Surrogate-model predictions

Pm-3m FeRh(100) on Pm-3m ScPd3(100) by ML-r²SCAN+rVV10 → interface separation energy 3.93 J m-2
tetragonal TaP(101)/rhombohedral YOF(0001) by ML-r²SCAN+rVV10 (remark: this method failed a lab check: work of separation) → interface separation energy 0.68 J m-2
hexagonal Nb2AlC(10-10)/hexagonal Zr(10-10) by ML-r²SCAN+rVV10 → interface separation energy 3.1 J m-2
trigonal ZrSe2(0001)/tetragonal ScPO4(100) by ML-r²SCAN+rVV10 → interface separation energy 0.21 J m-2